Surrogate-model predictions

Q: What does ML-r2SCAN give for Ca on interstitial sites in charge state +2 in SiC (F-43m) (3C)?
A: The activation energy for migration is 2.03 eV.